ML-HSE06 hybrid DFT predicts that BaGa2Sb2 [P1] has an estimated band gap of 0.43 eV.
ML-r2SCAN meta-GGA predicts that amorphous Zr70C18O12 at 2.196 g/cm³ (remark: a learned potential made the glass) has an εs of 17.6.
ML-r2SCAN meta-GGA predicts that the (0001) surface of RhRu [R-3m] has a workfunction of 5.02 eV.
ML-r2SCAN meta-GGA predicts that a neutral P vacancy in La2P2Te [C2/c] (P-rich) has a formation energy E_f of 1.76 eV.
ML-rev-vdW-DF2 predicts that Hf2Se3 (100) [P-4m2] has a workfunction of 4.28 eV.
ML-r2SCAN meta-GGA predicts that CoRh2Pt6 [P6_3/mmc] has a Drude plasma energy ħΩ_p of 5.25 eV.
an ML model of a dielectric-dependent hybrid + SOC gives Ca0.5Pb0.5Zr0.25Hf0.75O3/SrHfO3 on SrZr0.25Sn0.75O3(001) (remark: this method failed a lab check) a conduction band offset of SrHfO3 with respect to Ca0.5Pb0.5Zr0.25Hf0.75O3 of 0.48 eV.
ML-r2SCAN+rVV10 predicts that amorphous 94.2ZnO·5.8Y2O3 (remark: a learned potential made the glass) has a Young's modulus of elasticity of 89 GPa.
ML-r2SCAN+rVV10 predicts that Cs3Sr2PaS6 [C2/m] has a G-modulus of 20.3 GPa.
ML-r2SCAN meta-GGA predicts that YMgPt4 [F-43m] has a Drude plasma energy ħΩ_p of 4.59 eV.
ML-r2SCAN meta-GGA predicts that Ca3Y2O6 [I4/mmm] (temp. 300 K) has a lattice thermal conductivity κ_pure of isotopically pure material of 2.67 W/m-K.
ML-r2SCAN+rVV10 with HSE06 band edges gives a Ce(111)/WO3(001) (monoclinic tungsten trioxide type) stack a φBn of 0.04 eV.
an ML model of a dielectric-dependent hybrid + SOC gives the β-Al1.25In0.25Ga0.5O3–β-Al1.25In0.5Ga0.25O3 heterointerface, coherently strained to (−201)-oriented β-Al1.25In0.25Ga0.5O3 (remark: this method failed a lab check) a valence band offset of β-Al1.25In0.25Ga0.5O3 with respect to β-Al1.25In0.5Ga0.25O3 of -0.26 eV.
ML-r2SCAN meta-GGA predicts that Zn4AgP3 (031) [Imm2] has a specific surface energy of 0.51 J/m².
ML-r2SCAN+rVV10 with HSE06 band edges gives I-42d AgInTe2(110) covered by I4/mmm ZrH2(101) (remark: this method failed a lab check) a φBn of -0.04 eV.
ML-r2SCAN meta-GGA gives Zn3MnVN4 [P31m] a G-modulus of 54 GPa.